ML-DFT (r2SCAN) predicts that AlGaZn₆Ba₂ [P2/m] has a reflectivity for light of wavelength 633 nm of 59.0 %.
ML-DFT (r2SCAN) gives Au4ZrSb3 [Pm-3m] a reflectivity for light of wavelength 633 nm of 70.0 %.
ML-DFT (r2SCAN) predicts that Mn₄Zr₉B [P6₃/mmc] has a reflectivity for light of wavelength 633 nm of 58.5 %.
ML-r2SCAN+rVV10 gives K2RbAg2Br7 [I4/mmm] a reflectivity for light of wavelength 633 nm of 18.8 %.
ML-DFT (r2SCAN) predicts that Rh₇In₁₁Al₆Sr₉Ba₂ [Pm] has a reflectivity for light of wavelength 633 nm of 54.0 %.
ML-DFT (r2SCAN) gives Pt₅Ir₅In₅U₂Zr₃ [P4/mbm] a reflectivity for light of wavelength 633 nm of 52.7 %.
ML-DFT (r2SCAN) predicts that Ni2Ir13 [P-1] has a reflectivity for light of wavelength 633 nm of 76.3 %.
ML-DFT (r2SCAN) predicts that Pt₂Ga₃La₂ [C2/m] has a reflectivity for light of wavelength 633 nm of 58.7 %.
ML-DFT (r2SCAN) gives Au₂Ga₃Zn₂Al₃Zr₄ [C2/m] a reflectivity for light of wavelength 633 nm of 52.2 %.
ML-r2SCAN+rVV10 gives Sn₇Sc₂As₃Se₁₃ [Pm] a reflectivity for light of wavelength 633 nm of 44.2 %.
ML-DFT (r2SCAN) predicts that Bi₂YCu₂ [Pmmn] has a reflectivity for light of wavelength 633 nm of 55.6 %.
ML-DFT (r2SCAN) gives ZrTiCuZn [P4mm] a reflectivity for light of wavelength 633 nm of 55.1 %.
ML-DFT (r2SCAN) gives WNbTe₄ [Cm] a reflectivity for light of wavelength 633 nm of 37.1 %.
ML-DFT (r2SCAN) gives Au₁₄RuSn₂Al₄Hf₄ [P3m1] a reflectivity for light of wavelength 633 nm of 59.3 %.
ML-DFT (r2SCAN) predicts that V6Ag3W2C [P-3m1] has a reflectivity for light of wavelength 633 nm of 60.8 %.
ML-DFT (r2SCAN) gives Ca₄IrRh [P4/mmm] a reflectivity for light of wavelength 633 nm of 56.8 %.
ML-r2SCAN+rVV10 predicts that Mn2S [P4/nmm] has a reflectivity for light of wavelength 633 nm of 43.0 %.
ML-DFT (r2SCAN) predicts that Rh₈Mo₁₆CN₃ [Fd3̄m] has a reflectivity for light of wavelength 633 nm of 65.9 %.
ML-DFT (r2SCAN) predicts that NiBaSi₂ [Cmcm] has a reflectivity for light of wavelength 633 nm of 42.4 %.
ML-r2SCAN+rVV10 gives Bi₂GaSn [P3m1] a reflectivity for light of wavelength 633 nm of 66.3 %.
ML-r2SCAN+rVV10 gives Tb₃P₂S [Immm] a reflectivity for light of wavelength 633 nm of 19.5 %.
ML-DFT (r2SCAN) predicts that Sn₅Ni₂CuGaSc₇Li [R3m] has a reflectivity for light of wavelength 633 nm of 48.8 %.
ML-DFT (r2SCAN) predicts that CoNiTi₄ [P4/mmm] has a reflectivity for light of wavelength 633 nm of 58.5 %.
ML-DFT (r2SCAN) gives Ga₈Pd₃Ho₃ [Immm] a reflectivity for light of wavelength 633 nm of 58.2 %.